formula & method & remark & result \\
\hline
a-As0.18Sb0.06Te0.38Se0.38 & an ML model of a learned potential & - & mass density ρ_m 5.06 g/cm3 \\
ScPd contact to GaAs(100) & ML-r²SCAN with HSE06 band edges & this method failed a lab check & electron injection barrier 0.36 eV \\